# Approximate values from a learned model

InCuSi2As4 in I-4, No. 82
functional: ML-r2SCAN
ε_∞ (r2SCAN): 14